Machine-learning estimates, not calculations

{"formula": "BN", "case": "+1 state of interstitial I atoms, hexagonal", "xc": "ML-r2SCAN", "migration barrier [eV]": 0.22}
{"formula": "polar orthorhombic HfO2", "case": "Si on interstitial sites, q = +2", "xc": "estimated HSE06", "hopping barrier for long-range diffusion [eV]": 1.89}
{"formula": "zinc-blende CdTe", "case": "1NN complex of a single C interstitial with an interstitial O atom", "xc": "ML-HSE06", "remark": "shallow levels aren't counted", "depth of the +2/0 level below the CBM [eV]": 0.98}
{"formula": "monoclinic ZrO2", "sg": "P21/c", "case": "barium on the zirconium site next to gallium on the zirconium site", "xc": "ML-estimated HSE06", "remark": "shallow levels aren't counted", "transition level for -1/-3 relative to the VBM [eV]": 2.21}
{"formula": "C", "sg": "Fd-3m", "case": "As interstitial, q = +3, diamond-cubic", "xc": "estimated r2SCAN", "activation energy for migration [eV]": 4.04}
{"formula": "SnO", "sg": "P4/nmm", "case": "H migration by the interstitial mechanism, tetragonal, charge -1", "xc": "surrogate r2SCAN", "migration energy [eV]": 0.53}
{"formula": "zinc-blende InP", "sg": "F-43m", "case": "substitutional Ge on the In sublattice next to interstitial Ni", "xc": "estimated HSE06", "E_B (neutral) [eV]": 0.14}
{"formula": "zincite (ZnO)", "case": "P_Zn-Ni_i pair", "xc": "surrogate HSE06", "remark": "shallow levels aren't counted", "+4/+3 ionization level above the VBM [eV]": 0.65}
{"formula": "AlAs", "case": "P interstitial in the +1 charge state, zinc-blende", "xc": "ML-estimated r2SCAN", "activation energy for migration [eV]": 0.82}
{"formula": "zinc-blende ZnS", "case": "nearest-neighbour configuration of P at a site normally held by S and an extra Ni atom between lattice sites", "xc": "ML-predicted HSE06", "energy gain upon P_S(0) + Ni_i(+1) → P_S–Ni_i(+1) [eV]": 1.32}
{"formula": "4H-SiC", "sg": "P63mc", "case": "Bi_C substitutional defect immediately neighbouring an empty C lattice site", "xc": "estimated HSE06", "complex binding energy for total charge +1 [eV]": 2.32}
{"formula": "rhombohedral LiTaO3", "case": "+1 state of interstitially diffusing In", "xc": "ML-estimated r2SCAN", "hopping barrier for long-range diffusion [eV]": 1.2}